These calculated values have been blurred a little, so none is exact

[approximate HSE06] CaF2 (Fm-3m), Si on the Ca site paired with a Ca vacancy carrying total charge 0, fluorite-type: activation energy for migration (in all three dimensions) = 1.36 eV